# Properties predicted by machine learning (not first-principles results)

CuZn(110) on an AlF3(10−10) substrate
functional: ML-r²SCAN+rVV10
remark: this method failed a lab check
work of separation: 0.21 J/m^2